Surrogate-model predictions

Compound & Method & Remark & Result \\
\hline
Ir (100) (Fm$\bar{3}$m) deposited on YPd$_{3}$ (110) (Pm$\bar{3}$m) & ML-r²SCAN+rVV10 & - & ideal work of separation (W$_{sep}$) 3.87 J/m² \\
Ir (111) (Fm$\bar{3}$m) deposited on YTaO$_{4}$ (010) (P2/c) & ML-r²SCAN+rVV10 & this method failed a lab check: work of separation & ideal work of separation (W$_{sep}$) 0.96 J/m² \\
Fm-3m LaBi(100) on Fm-3m TaN(100) & ML-r²SCAN+rVV10 & - & ideal work of separation (W$_{sep}$) 1.23 J/m² \\
YGe$_{3}$ (021) (Cmcm) deposited on ZrW$_{2}$ (110) (Fd$\bar{3}$m) & ML-r²SCAN+rVV10 & - & ideal work of separation (W$_{sep}$) 3.96 J/m² \\
ZnWO$_{4}$ (111) (P2/c) deposited on PbTe (110) (Fm$\bar{3}$m) & ML-r²SCAN+rVV10 & - & ideal work of separation (W$_{sep}$) 0.48 J/m² \\
NbPd$_{3}$ (112) (I4/mmm) deposited on LaAlO$_{3}$ (11$\bar{2}$0) (R$\bar{3}$c) & ML-r²SCAN+rVV10 & this method failed a lab check: work of separation & ideal work of separation (W$_{sep}$) 1.66 J/m² \\
Ru$_{7}$B$_{3}$ (0001) (P6$_{3}$mc) deposited on Li (110) (Im$\bar{3}$m) & ML-r²SCAN+rVV10 & - & ideal work of separation (W$_{sep}$) 3.08 J/m² \\
IrSi (101) (Pnma) deposited on CaCd$_{2}$As$_{2}$ (10$\bar{1}$1) (P$\bar{3}$m1) & ML-r²SCAN+rVV10 & this method failed a lab check: work of separation & ideal work of separation (W$_{sep}$) 1.39 J/m² \\
Rh (111) on rock salt-structured TaN (001) & ML-r²SCAN+rVV10 & this method has passed no lab check, and failed one on pairs that react & separation work 4.59 J/m² \\
Pt (111) on WO$_{3}$ ($\bar{1}$01) & ML-r²SCAN+rVV10 & this method failed a lab check: a work of adhesion's change between two substrates & separation work 0.53 J/m² \\
Y$_{4}$C$_{5}$ (100) (Pbam) deposited on Ba$_{2}$BiSbO$_{6}$ (10$\bar{1}$1) (R$\bar{3}$) & ML-r²SCAN+rVV10 & this method failed a lab check: work of separation & ideal work of separation (W$_{sep}$) 1.58 J/m² \\
4H SiC (0001)A deposited on OsP$_{2}$ (010) (Pnnm) & ML-r²SCAN+rVV10 & - & ideal work of separation (W$_{sep}$) 3.75 J/m² \\
K$_{3}$Sb (10$\bar{1}$0) (P6$_{3}$/mmc) deposited on SrNiF$_{6}$ (11$\bar{2}$0) (R$\bar{3}$m) & ML-r²SCAN+rVV10 & - & ideal work of separation (W$_{sep}$) 1.87 J/m² \\
AgScO$_{2}$ (01$\bar{1}$2) (R$\bar{3}$m) deposited on MgCl$_{2}$ (0001) (P$\bar{3}$m1) & ML-r²SCAN+rVV10 & - & ideal work of separation (W$_{sep}$) 0.29 J/m² \\
Bi$_{2}$O$_{3}$ (010) (P2$_{1}$/c) deposited on WSe$_{2}$ (0001) (P6$_{3}$/mmc) & ML-r²SCAN+rVV10 & - & ideal work of separation (W$_{sep}$) 0.26 J/m² \\
Pm-3m ZrRu(111) on Fddd TiSi2(001) & ML-r²SCAN+rVV10 & - & ideal work of separation (W$_{sep}$) 4.56 J/m² \\
HfRu (100) (Pm$\bar{3}$m) deposited on LaSF (001) (P4/nmm) & ML-r²SCAN+rVV10 & this method failed a lab check: work of separation & ideal work of separation (W$_{sep}$) 2.08 J/m² \\
Hf (10$\bar{1}$1) (P6$_{3}$/mmc) deposited on Pd$_{4}$Se (100) (P$\bar{4}$2$_{1}$c) & ML-r²SCAN+rVV10 & - & ideal work of separation (W$_{sep}$) 4.87 J/m² \\
Pd$_{3}$S (001) (Cmcm) deposited on TmTl (111) (Pm$\bar{3}$m) & ML-r²SCAN+rVV10 & - & ideal work of separation (W$_{sep}$) 3.48 J/m² \\
V$_{2}$AlC (0001) (P6$_{3}$/mmc) deposited on RbHoO$_{2}$ (0001) (R$\bar{3}$m) & ML-r²SCAN+rVV10 & this method failed a lab check: work of separation & ideal work of separation (W$_{sep}$) 0.38 J/m² \\
W (100) (Im$\bar{3}$m) deposited on AgInO$_{2}$ (01$\bar{1}$2) (R$\bar{3}$m) & ML-r²SCAN+rVV10 & this method failed a lab check: work of separation & ideal work of separation (W$_{sep}$) 3.17 J/m² \\
InGaAs$_{2}$ (112) (P$\bar{4}$m2) [zincblende (110)] deposited on LaScO$_{3}$ (100) (Pnma) & ML-r²SCAN+rVV10 & - & ideal work of separation (W$_{sep}$) 1.32 J/m² \\
Ir(001) on SiO2(110) (rutile structure) & ML-r²SCAN+rVV10 & this method failed a lab check: a work of adhesion's change between two substrates & separation work 0.92 J/m² \\
CaS (100) (Fm$\bar{3}$m) deposited on CuScO$_{2}$ (11$\bar{2}$0) (P6$_{3}$/mmc) & ML-r²SCAN+rVV10 & - & ideal work of separation (W$_{sep}$) 1.1 J/m² \\
Pm-3m MgAg(110) on Pnma Ni2Si(100) & ML-r²SCAN+rVV10 & - & ideal work of separation (W$_{sep}$) 2.55 J/m² \\
LaH$_{2}$ (110) (Fm$\bar{3}$m) deposited on LaInO$_{3}$ (100) (Pnma) & ML-r²SCAN+rVV10 & this method failed a lab check: work of separation & ideal work of separation (W$_{sep}$) 1.9 J/m² \\
Hf (10$\bar{1}$1) (P6$_{3}$/mmc) deposited on VB (010) (Cmcm) & ML-r²SCAN+rVV10 & - & ideal work of separation (W$_{sep}$) 5.3 J/m² \\
Ti$_{3}$B$_{4}$ (001) (Immm) deposited on TlSe (100) (I4/mcm) & ML-r²SCAN+rVV10 & this method failed a lab check: work of separation & ideal work of separation (W$_{sep}$) 2.27 J/m² \\
CaI$_{2}$ (0001) (P$\bar{3}$m1) deposited on BaO$_{2}$ (001) (I4/mmm) & ML-r²SCAN+rVV10 & - & ideal work of separation (W$_{sep}$) 0.24 J/m² \\
InTe (100) (Fm$\bar{3}$m) deposited on MgTe$_{2}$ (100) (Pa$\bar{3}$) & ML-r²SCAN+rVV10 & this method failed a lab check: work of separation & ideal work of separation (W$_{sep}$) 0.36 J/m² \\
Li$_{3}$As (10$\bar{1}$0) (P6$_{3}$/mmc) deposited on C (111) (Fd$\bar{3}$m) & ML-r²SCAN+rVV10 & - & ideal work of separation (W$_{sep}$) 1.66 J/m² \\
Cd (0001) (P6$_{3}$/mmc) deposited on LiOH (001) (P4/nmm) & ML-r²SCAN+rVV10 & this method failed a lab check: work of separation & ideal work of separation (W$_{sep}$) 0.23 J/m² \\